Estimates, from a fitted model

# ML-estimated band gap [electron volts]; ML-estimated average atomic volume [Å³/atom]
RbFI3: 1.7 37
TlMnH3 (space group #221): 1.9 12.1
AsCl: 2.6 28
Cs0.99Li0.01NdNb2O7: 3.6 15.2
Ca2InSbSe6 (space group P21/c): 1.6 26
Ag2Pr2S3Cl2: 2.3 23
CeSO: 2.2 18.2
Nb3K4Se14: 1.6 29